Approximate values from a learned model for known or invented materials (not simulated directly)

SrCrC in P4/nmm was studied in ML-r2SCAN+rVV10, where its color coordinate L* equals 67.
Within ML-DFT-r2SCAN, As6Sn2Te3Se in C2/m, #12 is found to have an Im ε_inter at ħω = 2 eV of 36.
Within ML-DFT-r2SCAN, Ga8CuMg2 in P4/mmm, #123 is found to have a density of states at the Fermi energy of 0.34 per eV per atom.
Within ML-DFT-r2SCAN, Cd4Li3SbSe8 in P-4, #81 is found to have a V/N of 27 Å^3/atom.